ML-r2SCAN gives the diamond(110)/gadolinium diboride interface an interface energy of 3.80 J/m².
ML-r2SCAN gives Be on AlAs(110) an interface energy of 1.86 J/m².
ML-r2SCAN gives the silicon(111)/YIr2 interface, with segregated Ti an interface energy of -0.44 J/m².
ML-r2SCAN predicts that the gallium nitride (0001)/ScNi interface has an interface energy of -0.20 J/m².
ML-r2SCAN predicts that the indium phosphide (110)/calcium monosilicide interface has an interface energy of -0.45 J/m².
ML-r2SCAN predicts that Eu on Ge(001) has an interface energy of -2.10 J/m².
ML-r2SCAN predicts that the InGaAs2(001)/CuGa2 interface has an interface energy of 0.65 J/m².
ML-r2SCAN gives the β-Ga2O3(001)/cobalt interface an interface energy of 2.64 J/m².
ML-r2SCAN gives the zinc telluride (110)/Mg2Au interface an interface energy of 0.22 J/m².
ML-r2SCAN gives the β-Ga2O3(100)/tantalum digermanide interface an interface energy of 1.56 J/m².
ML-r2SCAN predicts that the AlGaAs2(110)/palladium antimonide interface has an interface energy of 0.74 J/m².
ML-r2SCAN gives the O-terminated diamond(100)/NiZn interface an interface energy of -1.86 J/m².